{"formula": "LaPtCuP2", "sg": "P4/nmm, tetragonal", "xc": "ML-r²SCAN", "first (lowest) plasmon energy [eV]": 16.3}
{"formula": "Ba6Mg19InTePdAu9", "sg": "P42/mmc, tetragonal", "xc": "ML-r²SCAN", "first (lowest) plasmon energy [eV]": 9.0}